Estimated by a model fitted to DFT

With ML-HSE06, we obtain for the N_i-Br_O complex in monoclinic HfO2 a pair binding energy (positive if bound) for Br_O^{+} + N_i^{3+} -> (Br_O-N_i)^{4+} of -0.05 eV.